These calculated values have been blurred a little, so none is exact

InGaAs2, interstitial Zn atom with charge +2, ordered zinc-blende by approximate r2SCAN -> migration barrier (within the (0 0 1) plane) 0.67 eV
MgO (Fm-3m), migration of interstitial In, rock-salt, charge +1 by approximate HSE06 -> diffusion barrier (in all three dimensions) 1.58 eV